Na2Mn3Br8 [R-3m] was studied in ML-r2SCAN+U+rVV10 shifted to the HSE06 gap, where its estimated excess of the optical onset over the energy gap equals 0.51 eV.
Within ML-r2SCAN shifted to the HSE06 gap, orthorhombic SnCuYS3 [Cmcm] is found to have an estimated excess of the optical onset over the energy gap of 0.48 eV.
Within ML-r2SCAN shifted to the HSE06 gap, monoclinic CaNaKO2 [C2/m] is found to have an estimated excess of the optical onset over the energy gap of 0.12 eV.
trigonal PaInRbCl6 [P-31c] was studied in ML-r2SCAN+rVV10 shifted to the HSE06 gap, where its estimated excess of the optical onset over the energy gap equals 1.45 eV.
tetragonal NaFrH2 [P4/nmm] was studied in ML-r2SCAN shifted to the HSE06 gap, where its estimated excess of the optical onset over the energy gap equals 0.16 eV.
ZnVF7 [P21/m] was studied in ML-r2SCAN shifted to the HSE06 gap, where its estimated excess of the optical onset over the energy gap equals 0.09 eV.
rhombohedral KGe7Br6Cl9 [R3m] was studied in ML-r2SCAN+rVV10 shifted to the HSE06 gap, where its estimated excess of the optical onset over the energy gap equals 0.19 eV.
Within ML-r2SCAN shifted to the HSE06 gap, triclinic Ga2RaSiS6 [P1] is found to have an estimated excess of the optical onset over the energy gap of 0.26 eV.